Calculated results with some random noise added

Within approximate HSE06 hybrid DFT, Y on the Ti site complexed with Y on the Ti site in anatase TiO2 is found to have a transition level below conduction band (0/-1) of 2.41 eV.
Si on Al's site next to a vacancy of Al in alpha-Al2O3 (R-3c) was studied in approximate HSE06 hybrid DFT (remark: Si_Al–v_Al can rearrange into a lower defect), where its transition level below conduction band (+1/0) equals 6.4 eV.
Within approximate HSE06 hybrid DFT, Zn on Ga's site next to Zn on Ga's site in beta-Ga2O3 (C2/m) is found to have a transition level below conduction band (-1/-2) of 3.06 eV.
Mg on the Al site complexed with a H interstitial defect in rhombohedral LaAlO3 was studied in approximate HSE06 hybrid DFT, where its transition level below conduction band (0/-2) equals 0.61 eV.
Within approximate HSE06 hybrid DFT, C on the O site complexed with Zn on the In site in c-In2O3 (remark: C_O–Zn_In(+5) may not be converged) is found to have a transition level below conduction band (+5/+3) of 0.68 eV.
Within approximate HSE06 hybrid DFT, Ta on the Hf site complexed with Zr on the Hf site in polar orthorhombic HfO2 (Pca21) is found to have a transition level below conduction band (0/-1) of 1.23 eV.
Within approximate HSE06 hybrid DFT, Al on the Ti site complexed with a H interstitial defect in antiferrodistortive SrTiO3 (remark: sensitive to the host's soft mode; the perfect host can distort, which the reference lacks) is found to have a transition level below conduction band (+1/0) of 2.88 eV.
Ge on La's site next to Ge on La's site in hexagonal La2O3 (P-3m1) was studied in approximate HSE06 hybrid DFT, where its transition level below conduction band (0/-2) equals 1.51 eV.
Within approximate HSE06 hybrid DFT, Ca on the Zr site complexed with Cl on the O site in monoclinic ZrO2 (P21/c) (remark: the host may rearrange around Ca_Zr–Cl_O(+1)) is found to have a transition level below conduction band (+1/-1) of 3.95 eV.